Estimates, from a fitted model

For each compound: ML-estimated band gap [electronvolts]; ML-estimated Debye temperature [K]; ML-estimated melting point T_m [kelvin]; ML-estimated Young modulus [GPa]; ML-estimated formation enthalpy [eV/atom]
ZrSe1.9As0.1 | 0.94 223 1601 57 -1.48
Cl2 Ge1 La2 | 0.57 224 1395 48 -1.95
F9 Rb3 Ti2 | 2.83 295 1031 48 -3.47
In1 S3 Tb1 | 1.73 270 1419 79 -1.53
Cs2Zr0.97Sn0.03Cl6 | 4.62 147 1040 17 -2.31
ZnAl1.44Ga0.56O4 | 5.84 681 2055 270 -2.83
BaEr2Cl8 | 6.51 210 947 39 -2.69
Ge1 In1 Na1 S4 | 2.98 212 996 29 -0.82
Er1 Nd1 S3 | 2.27 284 1885 90 -2.35
CsCd0.6Zn0.4Br3 | 4.05 137 775 23 -1.57
Ag2 Eu2 Rb1 Se6 Sm1 | 1.13 180 1342 53 -1.50
Cu6PO5Cl0.9Br0.1 | 2.58 279 1166 58 -1.08
Lu2 Se3 | 2.41 216 2003 74 -2.02
Cl1 O1 Ta1 | 1.64 247 1457 100 -2.12
Zn3WN4 | 2.73 427 1700 170 -0.37
Na1.94Tl0.06CdGe2S6 | 2.76 224 910 33 -0.79